{"compound": "Pb17BiTi6O36", "space_group": "Pm, monoclinic", "system": "(010) face, from the bulk band edges", "method": "ML-hybrid DFT (HSE06)", "IP [eV]": 5.19}
{"compound": "a-Si17.2La9.9B9.5O63.4", "method": "ML-r2SCAN with HSE06's shift", "remark": "a learned potential made the glass; this method failed a lab check", "estimated optical band gap (Tauc) [eV]": 6.56}
{"compound": "ZrNiCu4", "space_group": "F-43m, cubic", "system": "(311) face", "method": "ML-DFT (r2SCAN)", "workfunction [eV]": 4.27}
{"compound": "CsSm(CO3)2", "space_group": "C2/c, monoclinic", "system": "substitutional Rh impurity at the Sm site, under the most favorable growth conditions for the defect", "method": "ML-r2SCAN with HSE06 band edges", "remark": "further charges may be stable", "defect formation energy E^f for a mid-gap Fermi level [eV]": 1.20}
{"compound": "Al(111) on top of Pb-terminated PbTiO3(100)", "method": "ML-r2SCAN+rVV10", "remark": "this method failed a lab check", "ideal work of separation (W_sep) [J/m²]": 0.70}
{"compound": "amorphous Si74Al26 oxynitride with 22% N", "method": "ML-r2SCAN+rVV10", "remark": "a learned potential made the glass", "ρ [g/cc]": 2.61}
{"compound": "silver", "system": "dilute limit of Au doping", "method": "ML-DFT (r2SCAN)", "heat of solution ΔH_sol from the pure element [eV]": -0.10}
{"compound": "Nb3In4TeO12", "space_group": "Pm-3m, cubic", "method": "ML-DFT (r2SCAN)", "rigidity modulus [GPa]": 66}
{"compound": "amorphous Ge17In18Se65", "method": "ML-DFT (r2SCAN)", "remark": "a learned potential made the glass", "static relative permittivity": 12.9}
{"compound": "InxGa1−xAs (x = 0.25)–GaAs1−xPx (x = 0.375) heterointerface, coherently strained to (001)-oriented GaAs", "method": "ML-HSE06 + spin-orbit coupling", "remark": "this method failed a lab check", "valence band offset of the first layer with respect to the second layer [eV]": 0.21}
{"compound": "I4_1/amd TaBO4(110)/P6_3mc AlN(11-20) junction", "method": "ML-r2SCAN+rVV10", "remark": "this method failed a lab check", "separation work [J/m²]": 1.35}
{"compound": "Cd5Pt2O9", "space_group": "Pmm2, orthorhombic", "system": "vacancy on the Pt sublattice", "method": "ML-r2SCAN with HSE06 band edges", "remark": "further charges may be stable", "(-/0) defect level above the top of the valence band [eV]": 0.89}
{"compound": "La8Cu7O19", "space_group": "C2/c, monoclinic", "system": "vacancy on the La sublattice", "method": "ML-r2SCAN with HSE06 band edges", "remark": "further charges may be stable", "(0/+) defect level above the top of the valence band [eV]": 0.44}
{"compound": "Zr2Ti2Ni3Pd9", "space_group": "Amm2", "method": "ML-DFT (r2SCAN)", "K0 [GPa]": 189}
{"compound": "Au5Sn on a β-Ga2O3(100) substrate", "method": "ML-r2SCAN with HSE06 band edges", "remark": "this method failed a lab check", "Schottky barrier height for electrons [eV]": 0.61}
{"compound": "Mg3BeP4C", "space_group": "P-6m2, hexagonal", "method": "ML-DFT (r2SCAN)", "K0 [GPa]": 81}